Dy on InAs(110) was studied in ML-r2SCAN meta-GGA, where its interfacial energy per unit area (γ_int) equals -3.54 J m-2.
the MoB/ZnS(001) contact was studied in ML-r2SCAN meta-GGA, where its interfacial energy per unit area (γ_int) equals 1.90 J m-2.
the Ti3AlC2/GaAs(001) contact was studied in ML-r2SCAN meta-GGA, where its interfacial energy per unit area (γ_int) equals -0.79 J m-2.
Within ML-r2SCAN meta-GGA, RuO2 on diamond(111) is found to have an interfacial energy per unit area (γ_int) of 2.40 J m-2.
Within ML-r2SCAN meta-GGA, the Mo/AlN(000-1) contact is found to have an interfacial energy per unit area (γ_int) of 2.90 J m-2.
the IrGa/3C-SiC(001) contact was studied in ML-r2SCAN meta-GGA, where its interfacial energy per unit area (γ_int) equals 0.55 J m-2.
the TiSi2/c-BN(110) contact was studied in ML-r2SCAN meta-GGA, where its interfacial energy per unit area (γ_int) equals 3.24 J m-2.
the BaGe/3C-SiC(001) contact was studied in ML-r2SCAN meta-GGA, where its interfacial energy per unit area (γ_int) equals 1.66 J m-2.
Within ML-r2SCAN meta-GGA, the W/6H-SiC(000-1) contact is found to have an interfacial energy per unit area (γ_int) of 2.46 J m-2.
Within ML-r2SCAN meta-GGA, the MgY/c-BN(001) contact is found to have an interfacial energy per unit area (γ_int) of 1.92 J m-2.
Within ML-r2SCAN meta-GGA, the TaPt3/N-terminated diamond(110) contact is found to have an interfacial energy per unit area (γ_int) of 5.07 J m-2.
Within ML-r2SCAN meta-GGA, YC2 on GaAs(110) is found to have an interfacial energy per unit area (γ_int) of -0.22 J m-2.
Within ML-r2SCAN meta-GGA, the MgPd/β-Ga2O3(-201) contact is found to have an interfacial energy per unit area (γ_int) of -1.34 J m-2.
Within ML-r2SCAN meta-GGA, CaSi2 on ZnO(0001) is found to have an interfacial energy per unit area (γ_int) of -4.19 J m-2.
YH2 on ZnO(0001) was studied in ML-r2SCAN meta-GGA, where its interfacial energy per unit area (γ_int) equals -4.75 J m-2.
the ZrB2/AlP(001) contact was studied in ML-r2SCAN meta-GGA, where its interfacial energy per unit area (γ_int) equals 1.64 J m-2.
Within ML-r2SCAN meta-GGA, the TiAl2/AlSb(001) contact is found to have an interfacial energy per unit area (γ_int) of 1.22 J m-2.
Within ML-r2SCAN meta-GGA, the YSn3/H-terminated diamond(110) contact is found to have an interfacial energy per unit area (γ_int) of -0.43 J m-2.
the Ti2Ga3/GaAs(001) contact was studied in ML-r2SCAN meta-GGA, where its interfacial energy per unit area (γ_int) equals 0.76 J m-2.
V2AlC on GaN(000-1) was studied in ML-r2SCAN meta-GGA, where its interfacial energy per unit area (γ_int) equals -0.09 J m-2.
the TiSi2/GaN(000-1) contact was studied in ML-r2SCAN meta-GGA, where its interfacial energy per unit area (γ_int) equals 0.97 J m-2.
the YSe/GaAs(001) contact was studied in ML-r2SCAN meta-GGA, where its interfacial energy per unit area (γ_int) equals -0.07 J m-2.
Within ML-r2SCAN meta-GGA, the NiP3/AlGaN2(000-1) contact is found to have an interfacial energy per unit area (γ_int) of 1.82 J m-2.
Within ML-r2SCAN meta-GGA, Hf2Si on InGaP2(001) is found to have an interfacial energy per unit area (γ_int) of 0.15 J m-2.